Surrogate-model predictions

{"formula": "P-3m1 Sb2Te(0001) on I4/mmm TiAl3(101)", "xc": "ML-estimated r²SCAN+rVV10", "work of interfacial separation [J m-2]": 1.4}
{"formula": "GaAs(100) deposited on BaCu2O2(001)", "xc": "ML-estimated r²SCAN+rVV10", "work of interfacial separation [J m-2]": 1.7}
{"formula": "ScNiBi(110) deposited on LiAlGe(110)", "xc": "ML-estimated r²SCAN+rVV10", "work of interfacial separation [J m-2]": 2.1}
{"formula": "R3m InSe(0001) on Fm-3m Cs2TeBr6(111)", "xc": "ML-estimated r²SCAN+rVV10", "work of interfacial separation [J m-2]": 0.2}